# Estimates from a network trained on simulations for materials that may not exist (not first-principles results)

Task: estimate the ML-r2SCAN meta-GGA result for Ta2ZnNi3 (P6_3/mmc).
Answer: mean field temperature 396 K